Surrogate-model predictions

crystal & functional & remark & work of separation [J/m²] \\
\hline
ZrB$_{12}$(110)/LaRu$_{2}$(110) & surrogate r²SCAN+rVV10 & - & 4.9 \\
Pd$_{2}$Ge(10$\bar{1}$0)/LaOF(100) & surrogate r²SCAN+rVV10 & this method failed a lab check: work of separation & 0.8 \\
tetragonal Sr4As2O (001) on cubic Tl2PtCl6 (111) & surrogate r²SCAN+rVV10 & - & 0.8 \\
LaZn(111)/hexagonal BN(0001) & surrogate r²SCAN+rVV10 & this method failed a lab check: work of separation & 0.4 \\
AlInN$_{2}$(010) [wurtzite (10-10)]/CaTiO$_{3}$(010) & surrogate r²SCAN+rVV10 & - & 1.5 \\
Fm-3m Ac(111) on R-3m Ge4As2Te7(0001) & surrogate r²SCAN+rVV10 & this method failed a lab check: work of separation & 1.7 \\
R-3c Ni3C(10-14) on P4/mmm K2PdCl4(001) & surrogate r²SCAN+rVV10 & this method failed a lab check: work of separation & 1.3 \\
HoHg(100)/YH$_{2}$(111) & surrogate r²SCAN+rVV10 & - & 1.7 \\
P63/mmc Mg(0001) on Fm-3m Li2Se(111) & surrogate r²SCAN+rVV10 & this method failed a lab check: work of separation & 0.3 \\
P6/mmm LaCu2(10-10) on F-43m InP(110) & surrogate r²SCAN+rVV10 & this method failed a lab check: work of separation & 2.1 \\
IrO$_{2}$(101)/YPt$_{2}$(111) & surrogate r²SCAN+rVV10 & - & 4.6 \\
R-3m Bi(0001) on I41/amd CaCrO4(110) & surrogate r²SCAN+rVV10 & this method failed a lab check: work of separation & 0.3 \\
PdCu$_{3}$(110)/NdOBr(001) & surrogate r²SCAN+rVV10 & this method failed a lab check: work of separation & 0.5 \\
Pd$_{7}$Se$_{2}$(001)/ScPt(111) & surrogate r²SCAN+rVV10 & - & 3.7 \\
TmTl(111)/ScBO$_{3}$(10$\bar{1}$4) & surrogate r²SCAN+rVV10 & this method failed a lab check: work of separation & 1.3 \\
BeTe(100)/RuP$_{2}$(101) & surrogate r²SCAN+rVV10 & - & 1.7 \\